Estimates from a network trained on simulations for known or invented materials

Crystal	Symmetry	Method	ε∞
HfMg16Si7Ge8P32	P-3m1, #164	ML-r2SCANh	8.2
AgScSe2	P-3m1, #164	ML-HSE06	9.0